Estimated by a model fitted to DFT

LaRh2(111) [Fd-3m]/SnSe(100) [Pnma] junction
functional: ML-predicted r2SCAN+rVV10
remark: this method failed a lab check: work of separation
work of separation: 2.22 J m-2

Ho(0001) [P6_3/mmc]/TiSi2(111) [Fddd] junction
functional: ML-predicted r2SCAN+rVV10
work of separation: 3.07 J m-2

TaB(111)–Ni(111) interface
functional: ML-predicted r2SCAN+rVV10
remark: this method has passed no lab check, and failed one on pairs that react
work of separation: 4.72 J m-2

ZnSe(110) [F-43m]/LiO(10-12) [P6_3/mmc] junction
functional: ML-predicted r2SCAN+rVV10
work of separation: 0.7 J m-2

MoP2(010) [Cmc2_1]/NbRu(101) [P4/mmm] junction
functional: ML-predicted r2SCAN+rVV10
work of separation: 3.37 J m-2

TaN-terminated ε-TaN-type TaN(11−21)–Y(0001) interface
functional: ML-predicted r2SCAN+rVV10
remark: this method has passed no lab check, and failed one on pairs that react
work of separation: 3.25 J m-2

Fm-3m Na2O(111) on P-3m1 SrMg2As2(0001)
functional: ML-predicted r2SCAN+rVV10
work of separation: 0.75 J m-2

PaAs(100) [Fm-3m]/ScPd3(100) [Pm-3m] junction
functional: ML-predicted r2SCAN+rVV10
work of separation: 3.29 J m-2

Fm-3m Pt(111) on P4/mmm FePt(001)
functional: ML-predicted r2SCAN+rVV10
work of separation: 5.05 J m-2

Pnma Sr3SiO(100) on I4/mcm BaTe2(112)
functional: ML-predicted r2SCAN+rVV10
work of separation: 1.18 J m-2

InS(100) [Pnnm]/SrF2(110) [Fm-3m] junction
functional: ML-predicted r2SCAN+rVV10
work of separation: 0.5 J m-2

LaRh2(100) [Fd-3m]/CaAg(010) [Cmcm] junction
functional: ML-predicted r2SCAN+rVV10
work of separation: 2.13 J m-2

CaGeN2(110) [I-42d]/KNdTe2(0001) [R-3m] junction
functional: ML-predicted r2SCAN+rVV10
work of separation: 0.39 J m-2

SrF2(110) [Fm-3m]/PtP2(110) [Pa-3] junction
functional: ML-predicted r2SCAN+rVV10
work of separation: 0.53 J m-2

LaNi2(110) [Fd-3m]/Rb2Se(110) [Fm-3m] junction
functional: ML-predicted r2SCAN+rVV10
remark: this method failed a lab check: work of separation
work of separation: 0.63 J m-2

NbAs(001) [I4_1md]/KMgF3(100) [Pm-3m] junction
functional: ML-predicted r2SCAN+rVV10
remark: this method failed a lab check: work of separation
work of separation: 0.68 J m-2

Pt(111) on TaN-ended TaN(10−11) (tungsten carbide structure)
functional: ML-predicted r2SCAN+rVV10
remark: this method has passed no lab check, and failed one on pairs that react
work of separation: 3.7 J m-2

ZrB2(10-11) [P6/mmm]/PdSi(011) [Pnma] junction
functional: ML-predicted r2SCAN+rVV10
work of separation: 2.73 J m-2

AlGaN2(010) [Pmc2_1] [wurtzite (10-10)]/Sr2Si(001) [Pnma] junction
functional: ML-predicted r2SCAN+rVV10
work of separation: 1.39 J m-2

SrO(100) [Fm-3m]/Er2O2Se(01-11) [P-3m1] junction
functional: ML-predicted r2SCAN+rVV10
work of separation: 0.85 J m-2

Cu(001) on ZnO(11−20) (wurtzite structure)
functional: ML-predicted r2SCAN+rVV10
remark: this method failed a lab check: a work of adhesion's change between two substrates
work of separation: 1.52 J m-2

β-gallia-type Ga2O3(100)–NiAl(110) interface
functional: ML-predicted r2SCAN+rVV10
remark: this method failed a lab check: a work of adhesion's change between two substrates
work of separation: 0.97 J m-2

Pm-3m LaPb3(111) on Fm-3m SnF3(111)
functional: ML-predicted r2SCAN+rVV10
remark: this method failed a lab check: work of separation
work of separation: 0.68 J m-2

TiSi2(111) [Fddd]/TiAl(001) [P4/mmm] junction
functional: ML-predicted r2SCAN+rVV10
work of separation: 4.15 J m-2